Approximate values from a learned model for real and hypothetical materials.

ML-r2SCAN+rVV10 run on glassy 71SnO2-17WO3-12ZnO (mol%) (remark: a learned potential made the glass) finished: tensile modulus = 106 GPa
ML-r2SCAN+rVV10 with HSE06 band edges run on Im-3m Cs(100) on Fm-3m Cs2ZrCl6(110) (remark: this method failed a lab check) finished: electron Schottky barrier = 0.34 eV
ML-r2SCAN+rVV10 run on cubic mercuric fluoride (111)/tetragonal Ta2Se (001) (remark: this method failed a lab check) finished: work of separation = 0.85 J m⁻²
ML-r2SCAN+rVV10 run on Na2TcBr6 (P2_1/c) finished: hole eff. mass = 4.1 m0